Predictions of a model fitted to DFT for possibly hypothetical materials

Crystal, Space group, Theory, Result
AgMoO3, #216, ML-DFT (r2SCAN), maximum local magnetic moment 0.335 μ_B
ordered MgAl0.125Ga0.875Ru, #139, ML-DFT (r2SCAN), daylight transmission at 10 nm thickness 29.8 %
Tl3Zn2MnF9, #164, ML-r2SCAN+U shifted to the HSE06 gap, limiting efficiency of a 0.5-micrometre-thick solar cell based on the direct absorption spectrum 0.0 %
Ni2BP2Pd4, #160, ML-DFT (r2SCAN), estimated E_g (with SOC) 0.00 eV